Surrogate-model predictions

Calculations on Cl on N's site next to Mg on Ga's site in wurtzite GaN [P63mc] with surrogate HSE06 yield an association energy for (Cl_{N}-Mg_{Ga})⁺ formed from Cl_{N}²⁺ + Mg_{Ga}⁻ (energy cost of separating the pair) of 1.37 eV.

Calculations on the Ga_{Ge}–Fe_{Ge} complex in tetragonal germanium dioxide with ML-predicted HSE06 yield an association energy for n-type limit, E_F = E_c (energy cost of separating the pair) of -0.44 eV.

Calculations on the P_{O}–N_{O} complex in hafnium oxide (HfO2) [Pca2_1, no. 29] with ML-estimated HSE06 yield an association energy for n-type limit, E_F = E_c (energy cost of separating the pair) of -0.14 eV.

With ML-HSE06, we obtain for the Li_{i}–Al_{Zn} complex in cubic zinc telluride an association energy for (Al_{Zn}-Li_{i})⁰ formed from Al_{Zn}⁺ + Li_{i}⁺ + 2 e⁻ (energy cost of separating the pair) of -0.2 eV.

Calculations on Cl on C's site next to S on C's site in 4H-SiC [P63mc] with estimated HSE06 yield an association energy for neutral defects (energy cost of separating the pair) of 0.72 eV.

Calculations on the P_{Zr}–In_{Zr} complex in HZO (HfZrO4) [Pc, no. 7] (atomically ordered alloy) with estimated HSE06 yield an association energy for (In_{Zr}-P_{Zr})⁴⁻ formed from In_{Zr}⁻ + P_{Zr}³⁻ (energy cost of separating the pair) of -0.11 eV.

Calculations on Ag on Si's site next to interstitial H in zinc-blende SiGe [F-43m] (an ordered alloy) with ML-estimated HSE06 yield an association energy for n-type limit, E_F = E_c (energy cost of separating the pair) of 0.26 eV.

With estimated HSE06, we obtain for the Li_{i}–La_{Al} complex in alpha-alumina an association energy for neutral defects (energy cost of separating the pair) of 0.47 eV.

Calculations on the Cl_{i}–Ta_{Zn} complex in zinc-blende ZnS [F-43m, no. 216] with ML-estimated HSE06 yield an association energy for neutral defects (energy cost of separating the pair) of 2.65 eV.

Calculations on Be on Zr's site next to Ti on Zr's site in monoclinic ZrO2 [P21/c] with estimated HSE06 yield an association energy for (Be_{Zr}-Ti_{Zr})²⁺ formed from Be_{Zr}⁺ + Ti_{Zr}⁺ (energy cost of separating the pair) of 0.35 eV.

Calculations on Zn on Ge's site next to interstitial H in diamond-cubic Ge [Fd-3m] with ML-estimated HSE06 yield an association energy for E_F = E_v + E_g/2 (energy cost of separating the pair) of 1.1 eV.

With surrogate HSE06, we obtain for the W_{Al}–La_{Al} complex in w-aluminum nitride an association energy for neutral defects (energy cost of separating the pair) of 0.37 eV.